Machine-learning estimates, not calculations

Ta<sub>3</sub>B<sub>2</sub> (110)/TiTc (100) junction; ML-estimated r²SCAN+rVV10; work of separation: 5.64 J/m²
silver thioarsenate (010)/sodium lutetium sulfide (0001) junction; ML-estimated r²SCAN+rVV10; work of separation: 0.42 J/m²
dicobalt silicide (100)/rubidium tetrachlorozincate (001) junction; ML-estimated r²SCAN+rVV10 (remark: this method failed a lab check: work of separation); work of separation: 0.67 J/m²
P21/c As2Se3(010) on F-43m GaSb(110); ML-estimated r²SCAN+rVV10; work of separation: 0.39 J/m²
yttrium fluoride (010)/Ca<sub>4</sub>As<sub>2</sub>O (001) junction; ML-estimated r²SCAN+rVV10; work of separation: 0.45 J/m²
C2/c Cu6Sn5(100) on Pnma Ni2Si(001); ML-estimated r²SCAN+rVV10; work of separation: 2.73 J/m²
iridium monosilicide (011)/Sr<sub>3</sub>SnO (100) junction; ML-estimated r²SCAN+rVV10; work of separation: 2.22 J/m²
Rh(001) on LiGaO2(010) (β-NaFeO2 structure); ML-estimated r²SCAN+rVV10 (remark: this method failed a lab check: a work of adhesion's change between two substrates); work of separation: 1.78 J/m²